Estimates for ideal, clean interfaces

BeTe(100) (F-43m) with a Pt2Si(112) (I4/mmm) overlayer by ML-estimated r2SCAN+rVV10 (remark: this method failed a lab check: work of separation) => separation work 1.6 J/m^2
Pm-3m TaIr3(110) on F-43m BN(110) by ML-estimated r2SCAN+rVV10 (remark: this method failed a lab check: work of separation) => separation work 2.2 J/m^2
RuO2(101) (P4_2/mnm) with a Zn(10-10) (P6_3/mmc) overlayer by ML-estimated r2SCAN+rVV10 => separation work 1.6 J/m^2
4H SiC(10-10) with a Nb6C5(11-1) (C2/m) overlayer by ML-estimated r2SCAN+rVV10 (remark: this method failed a lab check: work of separation) => separation work 3.6 J/m^2
ZnS(111)A (F-43m) with a Pd(111) (Fm-3m) overlayer by ML-estimated r2SCAN+rVV10 (remark: this method failed a lab check: work of separation) => separation work 2 J/m^2
Sr3P4(010) (Fdd2) with a ZrSi2(001) (Cmcm) overlayer by ML-estimated r2SCAN+rVV10 (remark: this method failed a lab check: work of separation) => separation work 1.1 J/m^2
C(111) (Fd-3m) with an Al5C3N(0001) (P6_3/mmc) overlayer by ML-estimated r2SCAN+rVV10 => separation work 2.3 J/m^2
P42/mnm TaO2(100) on R-3m PtCoO2(0001) by ML-estimated r2SCAN+rVV10 => separation work 3.9 J/m^2